Values estimated by a neural network for known or invented materials (not calculations):

compound & theory & φ$_{Bn}$ [eV] \\
\hline
TiN(001) on a ZrO$_2$(111) (baddeleyite structure) substrate & ML-r²SCAN+rVV10 with HSE06 band edges & 0.7 \\
Ni(001) on a NaTaO$_3$(001) (orthorhombic perovskite structure) substrate & ML-r²SCAN+rVV10 with HSE06 band edges & 0.4 \\
Pt(111) on a BaF$_2$(110) (fluorite structure) substrate & ML-r²SCAN+rVV10 with HSE06 band edges & 5.1 \\
Ir(111) on a TiO2-ended SrTiO$_3$(001) (cubic perovskite structure) substrate & ML-r²SCAN+rVV10 with HSE06 band edges & 0.6 \\
Fe(110) on a Li$_2$SiO$_3$(100) (lithium metasilicate structure) substrate & ML-r²SCAN+rVV10 with HSE06 band edges & 2.8 \\
CuZn(110) on a NaCl(110) (rock salt structure) substrate & ML-r²SCAN+rVV10 with HSE06 band edges & 3.0 \\
Au(001) on a K-ended KMgF$_3$(001) (cubic perovskite structure) substrate & ML-r²SCAN+rVV10 with HSE06 band edges & 6.0 \\
Pd(001) on a ThO$_2$(111) (fluorite structure) substrate & ML-r²SCAN+rVV10 with HSE06 band edges & 3.1 \\
Pb(001) on LaAlO3(10−14) (rhombohedral perovskite structure) & ML-r²SCAN+rVV10 with HSE06 band edges & 1.5 \\
Al$_3$Sc(111) on a MgF$_2$(100) (rutile structure) substrate & ML-r²SCAN+rVV10 with HSE06 band edges & 2.3 \\
Pt$_3$Sn(111) on a LaInO$_3$(100) (orthorhombic perovskite structure) substrate & ML-r²SCAN+rVV10 with HSE06 band edges & 2.0 \\
Cd(0001) on a Sr$_2$TiO$_4$(001) (K2NiF4 structure) substrate & ML-r²SCAN+rVV10 with HSE06 band edges & 0.9 \\
V(110) on KTaO3(110) (cubic perovskite structure) & ML-r²SCAN+rVV10 with HSE06 band edges & -0.3 \\
CoAl(110) on a ScPO$_4$(100) (zircon structure) substrate & ML-r²SCAN+rVV10 with HSE06 band edges & 2.1 \\
Sb(0001) on a CeO$_2$(110) (fluorite structure) substrate & ML-r²SCAN+rVV10 with HSE06 band edges & 1.6 \\
Ag(111) on a CaWO$_4$(112) (scheelite structure) substrate & ML-r²SCAN+rVV10 with HSE06 band edges & 1.4 \\
Ag(001) on a MgF$_2$(101) (rutile structure) substrate & ML-r²SCAN+rVV10 with HSE06 band edges & 2.9 \\
Ru(0001) on LaGaO3(120) (orthorhombic perovskite structure) & ML-r²SCAN+rVV10 with HSE06 band edges & 2.5 \\
Cu(111) on a ZrO$_2$($\bar{1}$11) (baddeleyite structure) substrate & ML-r²SCAN+rVV10 with HSE06 band edges & 1.5 \\
Au(001) on a SrO(001) (rock salt structure) substrate & ML-r²SCAN+rVV10 with HSE06 band edges & 3.0 \\
Cu3Au(111) on ZrSiO4(100) (zircon structure) & ML-r²SCAN+rVV10 with HSE06 band edges & 2.1 \\
NiAl(110) on a LiGaO$_2$(010) (β-NaFeO2 structure) substrate & ML-r²SCAN+rVV10 with HSE06 band edges & 1.3 \\
Hf(0001) on SrO-ended SrTiO3(001) (cubic perovskite structure) & ML-r²SCAN+rVV10 with HSE06 band edges & 0.0 \\
NiAl(110) on a Si$_2$N$_2$O(110) (sinoite structure) substrate & ML-r²SCAN+rVV10 with HSE06 band edges & 4.0 \\
Al(111) on a C(110) (diamond structure) substrate & ML-r²SCAN+rVV10 with HSE06 band edges & 4.2 \\
Cu$_3$Au(111) on a BaF$_2$(110) (fluorite structure) substrate & ML-r²SCAN+rVV10 with HSE06 band edges & 4.1 \\
CuPd(110) on a ScN(001) (rock salt structure) substrate & ML-r²SCAN+rVV10 with HSE06 band edges & 0.1 \\
TiAl(101) on a Si$_3$N$_4$(10$\bar{1}$0) (β-silicon nitride structure) substrate & ML-r²SCAN+rVV10 with HSE06 band edges & 3.1 \\
Pd(001) on a ZnTiO$_3$(0001) (ilmenite structure) substrate & ML-r²SCAN+rVV10 with HSE06 band edges & 2.4 \\
Hf(0001) on ZrO2-ended BaZrO3(001) (cubic perovskite structure) & ML-r²SCAN+rVV10 with HSE06 band edges & 0.6 \\
W(110) on LaOBr(001) (matlockite structure) & ML-r²SCAN+rVV10 with HSE06 band edges & 1.4 \\
Ir(001) on a SrF$_2$(110) (fluorite structure) substrate & ML-r²SCAN+rVV10 with HSE06 band edges & 4.5 \\